Neural-network predictions for real and hypothetical materials (not calculations).

Na4Au2BiP (Amm2) by ML-DFT (r2SCAN) -> Ranganathan–Ostoja-Starzewski anisotropy index 1.2
VTi4B2S2 (P-6m2) by ML-DFT (r2SCAN) -> Ranganathan–Ostoja-Starzewski anisotropy index 0.10
MgLa4Sb5Te8 (P4/nmm) by ML-DFT (r2SCAN) -> Ranganathan–Ostoja-Starzewski anisotropy index 0.6
Ga12Sc5Y2Sr5 (P4/mmm) by ML-DFT (r2SCAN) -> Ranganathan–Ostoja-Starzewski anisotropy index 1.8
Pd9AlY5Sr4 (Cmmm) by ML-DFT (r2SCAN) -> Ranganathan–Ostoja-Starzewski anisotropy index 0.18
Sn2Pd4MgLa (R-3m) by ML-DFT (r2SCAN) -> Ranganathan–Ostoja-Starzewski anisotropy index 1.0
CuPtSb (Pnma) by ML-DFT (r2SCAN) -> Ranganathan–Ostoja-Starzewski anisotropy index 1.4
Nb6Ir7Rh16 (Fm-3m) by ML-DFT (r2SCAN) -> Ranganathan–Ostoja-Starzewski anisotropy index 0.13
ZnRhZr (Imma) by ML-DFT (r2SCAN) -> Ranganathan–Ostoja-Starzewski anisotropy index 0.3
Ga2Pd2ScLa (P-3m1) by ML-DFT (r2SCAN) -> Ranganathan–Ostoja-Starzewski anisotropy index 1.5
Pd12Ag11CrSr14 (R-3m) by ML-DFT (r2SCAN) -> Ranganathan–Ostoja-Starzewski anisotropy index 0.27
Mg2TeGa8 (P4/mmm) by ML-DFT (r2SCAN) -> Ranganathan–Ostoja-Starzewski anisotropy index 1.7
Rh2Ir2ScBa4O15 (Pmm2) by ML-DFT (r2SCAN) -> Ranganathan–Ostoja-Starzewski anisotropy index 0.18
Y10Sm10N2O3 (R-3m) by ML-r2SCAN+rVV10 -> Ranganathan–Ostoja-Starzewski anisotropy index 0.3
SbCu12 (Im-3) by ML-DFT (r2SCAN) -> Ranganathan–Ostoja-Starzewski anisotropy index 0.4
GaCrCu (R3) by ML-DFT (r2SCAN) -> Ranganathan–Ostoja-Starzewski anisotropy index 0.21
Ba2ZnZrS5 (Cmc21) by ML-r2SCAN+rVV10 -> Ranganathan–Ostoja-Starzewski anisotropy index 0.7
MnCa2GeO6 (P21/c) by ML-r2SCAN+U -> Ranganathan–Ostoja-Starzewski anisotropy index 0.07
Rh3Ni17Co6Zn5Mg (I4/mmm) by ML-DFT (r2SCAN) -> Ranganathan–Ostoja-Starzewski anisotropy index 1.4
Mn3PuTe8 (I4/mmm) by ML-DFT (r2SCAN) -> Ranganathan–Ostoja-Starzewski anisotropy index 0.7
CaCoIn5 (P4/mmm) by ML-DFT (r2SCAN) -> Ranganathan–Ostoja-Starzewski anisotropy index 0.08
Ga7Al (Fm-3m) by ML-DFT (r2SCAN) -> Ranganathan–Ostoja-Starzewski anisotropy index 1.1
Bi2AgCoCdAs (Cm) by ML-DFT (r2SCAN) -> Ranganathan–Ostoja-Starzewski anisotropy index 1.6
Ir4Ga2Mg6Sr3Ba (Cm) by ML-DFT (r2SCAN) -> Ranganathan–Ostoja-Starzewski anisotropy index 0.6